## LiC(101)/SrGd2O4(001) stack
ML-r²SCAN+rVV10 results
remark: this method failed a lab check
work of separation per unit area: 0.90 J m-2

## HfNb2AlC2 [P63/mmc], (0001) surface
ML-r2SCAN results
work function: 4.56 eV

## amorphous B39Hf25Al21Si15 oxide
ML-r²SCAN+rVV10 results
remark: a learned potential made the glass
ΔE_form: -3.05 eV atom⁻¹

## (1 0 0) Ba10Ra5As6O31 surface [C2/m, #12], from the bulk band edges
ML-r2SCAN results
ionization energy: 4.44 eV

## MgPd3Te [Aea2, #41]
ML-r2SCAN results
bulk modulus: 106 GPa

## CdTi4(AsO4)6 [P21/c, #14], V_As× defect, As-rich
ML-r2SCAN results
ΔEf: 8.37 eV

## Ru(0001) on WC-ended W2C(110) (ζ-Fe2N structure)
ML-r²SCAN+rVV10 results
remark: this method failed a lab check
interface separation energy: 4.96 J m-2

## Mg-terminated KMgF3(001)/Sb(0001) interface
ML-r²SCAN+rVV10 results
remark: this method failed a lab check
interface separation energy: 0.24 J m-2

## Mg3Ag2Al4 [C2/m, #12]
ML-r2SCAN results
predicted band-gap energy: 0.00 eV

## strontium orthostannate (Sr2SnO4) [Pnma, #62], V_Sr defect, in the growth environment that most promotes this defect
ML-r²SCAN with HSE06 band edges results
remark: further charges may be stable
defect formation energy with EF halfway between the VBM and CBM: 3.06 eV

## Ca3Ta3TlGaI6F6 [P1]
ML-r²SCAN+rVV10 results
predicted band-gap energy: 0.91 eV

## amorphous Ge33As7Te31Se29 (at.%)
ML-r²SCAN with HSE06's shift results
remark: a learned potential made the glass; this method failed a lab check
predicted Tauc band gap: 0.79 eV

## interface of In0.4375Al0.5Ga0.0625P with AlP, pseudomorphic on In0.9375Al0.0625As(001)
ML-HSE06 + spin-orbit coupling results
remark: this method failed a lab check
band offset CBM(second layer) − CBM(first layer): -0.24 eV

## GaSb/GaAs0.125P0.5Sb0.375 on Ge(001)
ML-HSE06 + spin-orbit coupling results
remark: this method failed a lab check
band offset CBM(second layer) − CBM(first layer): 0.12 eV

## GeS [Pnma]
ML-r2SCAN results
predicted band-gap energy: 1.35 eV

## Zr3GeO8 [Cm], V on Zr's site
ML-r²SCAN with HSE06 band edges results
remark: further charges may be stable
transition level ε(+/0) measured from the VBM: 2.34 eV

## a-SiO2/(Ac,In)Ox/a-HfO2 (Ac:In = 75:25 in the interlayer)
ML-r2SCAN results
remark: a learned potential made the glass; this method failed a lab check; the HfO2 is largely crystalline
threshold voltage shift: -0.548 V

## Ca2Bi [I4/mmm]
ML-PBEsol + spin-orbit coupling results
room-temperature resistivity: 91 micro-ohm cm

## Ta3AsTe3 [P63/m]
ML-r2SCAN results
Drude plasma frequency: 1.72 eV

## rhombohedral Ga2O3(01-12)/ZrW2(100) stack
ML-r²SCAN+rVV10 results
remark: this method failed a lab check
work of separation per unit area: 3.62 J m-2

## ZrSi2(001) on InGaSb2(100) [zincblende (110)]
ML-r²SCAN+rVV10 with HSE06 band edges results
remark: this method failed a lab check
n-type SBH: -0.10 eV

## amorphous Si0.6Ta0.32Al0.08O1.388N0.488
ML-r2SCAN results
remark: a learned potential made the glass
predicted bandgap with tail states: 2.58 eV

## hafnium tungstate (HfW2O8) [C2/c, #15], Hf_i defect
ML-r²SCAN with HSE06 band edges results
remark: further charges may be stable
transition level ε(0/-) measured from the VBM: 4.32 eV

## ordered Cs1.5K1.5Y3ZrS8 [P-1, #2]
ML-r2SCAN results
effective mass of electrons: 1.03 m_0

## VGe2As3 [Immm], (013) surface
ML-r2SCAN results
work function: 4.72 eV

## Nb16Ga7B16 [Pmm2, #25]
ML-revTPSS results
formation energy per atom: -0.72 eV atom⁻¹

## amorphous (MgO)0.83(HfO2)0.17
ML-r²SCAN+rVV10 results
remark: a learned potential made the glass
ΔE_form: -3.06 eV atom⁻¹

## amorphous (Nb2O5)0.835(CaO)0.165
ML-r2SCAN results
remark: a learned potential made the glass
static dielectric constant ε0: 23.1

## Sr15Ga4Ni3Ge8 [P4mm, #99]
ML-r2SCAN results
Drude plasma frequency: 1.55 eV

## Zn7Pd3 [Fddd]
ML-r2SCAN results
shear modulus G: 36.7 GPa

## (1 0 3) Bi3Cu4O4S4 surface [I4/mmm, #139]
ML-r²SCAN+rVV10 results
work function: 5.22 eV

## MgZr2Pd2 [P4/mbm]
ML-r2SCAN results
bulk modulus: 123 GPa